Estimated by a model fitted to DFT

PdGe(111) (Pnma) covered by ZrTe2(0001) (P-3m1) | estimated r²SCAN+rVV10 | separation work: 0.95 J/m2
TlF(100) (Pbcm) covered by Hf5Si3(10-10) (P63/mcm) | estimated r²SCAN+rVV10 (remark: this method failed a lab check: work of separation) | separation work: 1.27 J/m2
AgAuF4(112) (I4/mcm) covered by CdF2(111) (Fm-3m) | estimated r²SCAN+rVV10 | separation work: 0.65 J/m2
NiGe(011) covered by Zr(0001) | estimated r²SCAN+rVV10 (remark: this method has passed no lab check, and failed one on pairs that react) | ideal work of separation (W_sep): 3.75 J/m2
ZnTe(110) (F-43m) covered by TbHg(110) (Pm-3m) | estimated r²SCAN+rVV10 (remark: this method failed a lab check: work of separation) | separation work: 1.29 J/m2
Pm-3m ZrRu(100) on Pm-3m VRh3(110) | estimated r²SCAN+rVV10 | separation work: 5.01 J/m2
TiIr3(100) (Pm-3m) covered by Zr3Te(110) (I-4) | estimated r²SCAN+rVV10 | separation work: 5.79 J/m2
Ta2Ni(101) (I4/mcm) covered by Sb(0001) (R-3m) | estimated r²SCAN+rVV10 | separation work: 2.8 J/m2
Pm-3m NbO(100) on Fmmm Rb2P3(111) | estimated r²SCAN+rVV10 (remark: this method failed a lab check: work of separation) | separation work: 1.14 J/m2
Ba3V2O8(0001) (R-3m) covered by YCu5(0001) (P6/mmm) | estimated r²SCAN+rVV10 (remark: this method failed a lab check: work of separation) | separation work: 0.8 J/m2
Fm-3m NiSi2(111) on P63/mmc TiSe(10-10) | estimated r²SCAN+rVV10 | separation work: 1.11 J/m2
CuTe(001) (Pmmn) covered by MoSi2(110) (I4/mmm) | estimated r²SCAN+rVV10 | separation work: 1.08 J/m2